# Learned estimates of DFT results for possibly hypothetical materials (not simulated directly)

ML-DFT (r2SCAN) run on AgNi5Se8 (F-43m), neutral Ag vacancy, Ag-rich finished: formation enthalpy = 0.62 eV
ML-r²SCAN+U run on triclinic SrVO3 (P1, no. 1), neutral vacant O site (Va_O), oxygen-rich environment finished: formation enthalpy = 3.75 eV
ML-DFT (r2SCAN) run on trigonal CsCr(SO4)2 (P-3, no. 147), neutral vacant Cr site (VCr), chromium-rich environment finished: formation enthalpy = 10.49 eV
ML-DFT (r2SCAN) run on monoclinic Li2NbO3 (C2/c, no. 15), neutral vacant Nb site (VNb), niobium-rich environment finished: formation enthalpy = 1.64 eV
ML-DFT (r2SCAN) run on monoclinic Sr2Au (C2/m, no. 12), neutral vacant Au site (VAu), gold-rich environment finished: formation enthalpy = 1.74 eV
ML-r²SCAN+rVV10 run on tetragonal CoPd5ZnS2 (I-4m2, no. 119), neutral vacant Co site (VCo), cobalt-rich environment finished: formation enthalpy = 0.67 eV
ML-r²SCAN+rVV10 run on ZnInGaSe3S (P1), neutral Ga vacancy, Ga-rich finished: formation enthalpy = 4.33 eV
ML-DFT (r2SCAN) run on Ti3P-type Ta3Ge, neutral vacant Ge site (VGe), germanium-rich environment finished: formation enthalpy = 3.86 eV